BiLaO2Te (space group I4mm) was studied in ML-r²SCAN shifted to the HSE06 gap+SOC, where its efficiency of an ideal solar cell 0.5 μm thick by direct absorption equals 22.2 %.
HgRh2RuO6 (space group R3) was studied in ML-r²SCAN shifted to the HSE06 gap, where its efficiency of an ideal solar cell 0.5 μm thick by direct absorption equals 27.2 %.